crystal; symmetry; functional; static k value
K2Hf(NH2)6; R-3c; ML-r2SCAN meta-GGA; 10.6